PdIrTe6 (P63)
functional: ML-r2SCAN
bulk modulus −V(∂P/∂V): 61 GPa

MnPd3Al2 (P4/mmm)
functional: ML-r2SCAN
bulk modulus −V(∂P/∂V): 157 GPa

Ti4Pt2Ag5 (P2/m)
functional: ML-r2SCAN
bulk modulus −V(∂P/∂V): 125 GPa

HfZr3Se4 (C2)
functional: ML-r2SCAN
bulk modulus −V(∂P/∂V): 115 GPa

LaNi2SnAs (P4/nmm)
functional: ML-r2SCAN
bulk modulus −V(∂P/∂V): 113 GPa

LaPd4Ge (Cmmm)
functional: ML-r2SCAN
bulk modulus −V(∂P/∂V): 132 GPa

Sr8AuAl2 (C2/m)
functional: ML-r2SCAN
bulk modulus −V(∂P/∂V): 20 GPa

Cr10Al (C2/m)
functional: ML-r2SCAN
bulk modulus −V(∂P/∂V): 105 GPa

TaRhPtGa (I-4m2)
functional: ML-r2SCAN
bulk modulus −V(∂P/∂V): 241 GPa

ZrTi2Nb (P21/m)
functional: ML-r2SCAN+rVV10
bulk modulus −V(∂P/∂V): 113 GPa

K2MnTc3SnRh (P4/mmm)
functional: ML-r2SCAN
bulk modulus −V(∂P/∂V): 41 GPa

La2PdGe2 (Imma)
functional: ML-r2SCAN
bulk modulus −V(∂P/∂V): 76 GPa

Ni3Mn(PO4)4 (Pm)
functional: ML-r2SCAN+U
bulk modulus −V(∂P/∂V): 72 GPa

CaAgAlF6 (Cc)
functional: ML-r2SCAN
bulk modulus −V(∂P/∂V): 55 GPa

Sr7MgV16O48 (Pnma)
functional: ML-r2SCAN
bulk modulus −V(∂P/∂V): 52 GPa

Y2IrO6 (P212121)
functional: ML-r2SCAN
bulk modulus −V(∂P/∂V): 129 GPa